- Ca3TaAl3In4Pt2 [C2/m]: ML-r²SCAN reflectance (633 nm) 55.8 %